Surrogate-model predictions

Formula & Method & Work of separation (WoS) [J m-2] \\
\hline
R-3m Bi3Se4(0001) on Pnma PtGe(001) & estimated r2SCAN+rVV10 & 0.94 \\
R-3c RhF3(10-14) on F-43m VFeSb(110) & estimated r2SCAN+rVV10 & 2.91 \\